Task: estimate the ML-DFT-r2SCAN result for magnesium arsenate (Mg3(AsO4)2) [#14].
Answer: mean linear CTE at room temperature 7.9 ×10⁻⁶ K⁻¹

Task: estimate the ML-DFT-r2SCAN result for the Ge_Hf–Hf_Ge double antisite in C3 Ge1 Hf1 Ti3 [#8] (charge: 0).
Answer: formation energy of a pair of neighbouring anti-site defects 5.09 eV

Q: What does ML-DFT-r2SCAN give for CaPtCuSb2 [P3m1]?
A: The intraband plasma frequency is 4.39 eV.

Task: estimate the ML-DFT-r2SCAN result for ZnHf3Ni8 [R3m].
Answer: bulk elastic modulus 193 GPa

Q: What does ML-DFT-r2SCAN give for the (0001) surface of scandium indium aluminum oxide (ScInAl2O6) [#146]?
A: The ionization energy is 6.18 eV.

Task: estimate the ML-HSE06 + spin-orbit coupling result for the Zn0.75Cd0.25S0.5Te0.5/ZnSe interface (substrate: GaAs(110)) (remark: this method failed a lab check).
Answer: valence band offset (Zn0.75Cd0.25S0.5Te0.5 relative to ZnSe) 0.61 eV

Task: estimate the ML-HSE06 + spin-orbit coupling result for the In0.0625Al0.0625Ga0.875P/AlAs0.3125P0.6875 interface (substrate: GaAs(110)) (remark: this method failed a lab check).
Answer: valence band offset (In0.0625Al0.0625Ga0.875P relative to AlAs0.3125P0.6875) 0.41 eV

Q: What does ML-HSE06 + spin-orbit coupling give for the Zn0.4375Cd0.5625Se/In0.125Al0.8125Ga0.0625As interface (substrate: GaP(001)) (remark: this method failed a lab check)?
A: The valence band offset (Zn0.4375Cd0.5625Se relative to In0.125Al0.8125Ga0.0625As) is -0.44 eV.

Q: What does ML-DFT-HSE06 give for the (110) surface of La3PSe6 [Cmc21] (from the bulk band edges)?
A: The ionization energy is 5.55 eV.

Task: estimate the ML-r2SCAN+rVV10 result for non-crystalline Ta0.65Al0.14Hf0.12Zr0.09O2.255 (remark: a learned potential made the glass).
Answer: dens. 7.20 g/cm^3

Q: What does ML-r2SCAN+rVV10 give for amorphous Ta74Ni26 oxide (remark: a learned potential made the glass)?
A: The formation energy per atom (E_form) is -2.84 eV per atom.

Q: What does ML-DFT-r2SCAN give for non-crystalline Si0.48Al0.4Ta0.12OxNy (N/(N+O) = 0.35) (remark: a learned potential made the glass)?
A: The formation energy per atom (ΔEf) is -2.26 eV per atom.

Task: estimate the ML-DFT-r2SCAN result for SrCaGaGeN [P21/m].
Answer: average electron effective mass 0.54 mₑ

Q: What does ML-DFT-r2SCAN give for yttrium chromium manganese arsenide (YCr3MnAs12) [#11]?
A: The bulk elastic modulus is 78 GPa.

Task: estimate the ML-r2SCAN with hybrid band edges result for a-La0.8Al0.2O1.5 in contact with Si (remark: a learned potential made the glass; this method failed a lab check).
Answer: conduction band offset (La0.8Al0.2O1.5 relative to Si) 1.98 eV

Q: What does ML-DFT-r2SCAN give for B4 N1 Ti4 W1 [#194]?
A: The estimated band-gap energy is 0.00 eV.